Source of all values: a machine-learned model estimating the named method's output, not calculations or measurements. Some random noise has been added.

In the ML-estimated HSE description of Nb_i-H_C in 4H-silicon carbide, the Eb for neutral defects (isolated defects minus complex) is 5.17 eV.
The value we adopt for the ML-estimated HSE binding energy (neutral pair from neutral constituents, positive if bound) of a Hf interstitial defect adjacent to a Zr interstitial defect in cubic MgO (Fm-3m) is 4.0 eV.
Result for interstitial Li next to interstitial Ni in monoclinic HfO2 (P21/c), ML-estimated HSE level, pairing energy for neutral defects (isolated defects minus complex): 0.1 eV.
The value we adopt for the ML-estimated HSE binding energy (positive if they attract) (between neutral defects) of Li_{Be}–Ru_{Be} in wurtzite beryllium oxide (P6_3mc) is 7.0 eV.
Evaluating the pair binding energy (neutral charge states, negative if unbound) for a vacant Mo site and a single H adatom in adjacent positions in the monolayer MoSe2 lattice with ML-estimated HSE gives 2.19 eV.
For a S–Hf defect pair (S_N–Hf_B) in c-BN, the binding energy E_b for neutral defects (isolated defects minus complex) expected from ML-estimated HSE is -0.11 eV.
ML-estimated HSE puts the association energy (energy released on pairing, with all species neutral) for monolayer WSe2 containing an added C atom on top of the layer and one Cu atom adsorbed on the sheet as nearest neighbours at about 1.1 eV.
What does ML-estimated HSE give for the binding energy for neutral defects (isolated defects minus complex) of Ca replacing Al neighboring P replacing O in theta-Al2O3? 0.7 eV.
When an interstitial zirconium atom next to scandium on the gallium site in zincblende GaSb (F-43m) is treated with ML-estimated HSE, the binding energy (positive if they attract) (between neutral defects) is 0.8 eV.
Q: What is the ML-estimated HSE binding energy (positive if they attract) (between neutral defects) for the Cl(N)–Nb(i) complex in alpha-gallium nitride? A: 0.0 eV.
For a lithium–sodium defect pair (Liᵢ–Naᵢ) in cubic yttrium oxide (Ia3̄), the binding energy (positive if they attract) (between neutral defects) at the ML-estimated HSE level of theory is about 1.1 eV.
Note that the ML-estimated HSE binding energy (positive if they attract) (between neutral defects) for interstitial Li next to interstitial Nb in C (Fd-3m) is 3.4 eV.
Estimated binding energy (energy released when two neutral defects form a neutral pair) for the Ta-on-W substitution adjacent to N at a site normally held by S in monolayer WS2 (ML-estimated HSE): 1.3 eV.
Our ML-estimated HSE estimate of the neutral-pair binding energy for the Pt_Mo substitutional defect as a nearest neighbour of a vacant Se site in monolayer MoSe2 is about 2.4 eV.
The table lists the ML-estimated HSE binding energy of the complex for neutral defects (positive if bound) for the bismuth–hydrogen complex (Bi_Se–H_Se) in SeZn as 1.0 eV.
For a defect pair of sulfur in an interstitial position and an antimony vacancy in GaSb, the binding energy Eb (isolated defects minus complex) for neutral pair from neutral constituents at the ML-estimated HSE level of theory is about 3.90 eV.
The entry for the Cᵢ–Pt(Ga) center in monoclinic gallium(III) oxide records the ML-estimated HSE association energy for neutral defects (energy released on pairing) as about 1.0 eV.
